Estimates for ideal, clean interfaces

compound & theory & remark & result \\
\hline
hexagonal Pm(0001) on top of monoclinic Pt$_{6}$Si$_{5}$(001) & surrogate r2SCAN+rVV10 & - & ideal work of separation (W$_{sep}$) 4 J m⁻² \\
rhombohedral Tl$_{2}$O(0001) on top of 6H SiC(0001)A & surrogate r2SCAN+rVV10 & - & ideal work of separation (W$_{sep}$) 0.87 J m⁻² \\
Au(001) on GaN(10$\bar{1}$0) & surrogate r2SCAN+rVV10 & this method failed its lab check & separation work 1.61 J m⁻² \\
cubic ZrO$_{2}$(111) on top of rhombohedral LaAlO$_{3}$(0001) & surrogate r2SCAN+rVV10 & - & ideal work of separation (W$_{sep}$) 1.01 J m⁻² \\
R-3m SrSn2As2(0001) on I-42d CaGeN2(110) & surrogate r2SCAN+rVV10 & this method failed a lab check: work of separation & ideal work of separation (W$_{sep}$) 0.59 J m⁻² \\
C15 NdMg$_{2}$(110) on top of cubic LaPd$_{3}$(110) & surrogate r2SCAN+rVV10 & - & ideal work of separation (W$_{sep}$) 3.15 J m⁻² \\
cubic MgAg(111) on top of cubic CuBr(111)A & surrogate r2SCAN+rVV10 & this method failed a lab check: work of separation & ideal work of separation (W$_{sep}$) 1.32 J m⁻² \\
Fm-3m Al(111) on I4/mcm CuAl2(101) & surrogate r2SCAN+rVV10 & - & ideal work of separation (W$_{sep}$) 2.05 J m⁻² \\
rhombohedral Bi(0001) on top of fluorite-type NiSi$_{2}$(111) & surrogate r2SCAN+rVV10 & - & ideal work of separation (W$_{sep}$) 0.61 J m⁻² \\
trigonal MgBr$_{2}$(0001) on top of rhombohedral TlErS$_{2}$(0001) & surrogate r2SCAN+rVV10 & - & ideal work of separation (W$_{sep}$) 0.16 J m⁻² \\
fcc Pt(110) on top of cubic K$_{2}$PdCl$_{6}$(111) & surrogate r2SCAN+rVV10 & this method failed a lab check: work of separation & ideal work of separation (W$_{sep}$) 1.32 J m⁻² \\
hexagonal Zr(10$\bar{1}$0) on top of cubic Nb$_{3}$Pt(110) & surrogate r2SCAN+rVV10 & - & ideal work of separation (W$_{sep}$) 4.34 J m⁻² \\